Q: What does ML-r²SCAN+rVV10 give for AgCu2TaTe2Se2 [P-1] (remark: without LO-TO splitting)?
A: The maximum zone-center phonon frequency (no LO-TO splitting) is 265 cm-1.

Task: estimate the ML-r²SCANh result for Al₄InSi₃As₁₁ [P2₁] (remark: without LO-TO splitting).
Answer: maximum zone-center phonon frequency (no LO-TO splitting) 448 cm-1

Q: What does ML-DFT (r2SCAN) give for SrZnTeO₅ [C2/c] (remark: without LO-TO splitting)?
A: The maximum zone-center phonon frequency (no LO-TO splitting) is 773 cm-1.

Q: What does ML-DFT (r2SCAN) give for MgZr₃Re₃Ge₂Rh₂ [P6̄m2] (remark: without LO-TO splitting)?
A: The maximum zone-center phonon frequency (no LO-TO splitting) is 304 cm-1.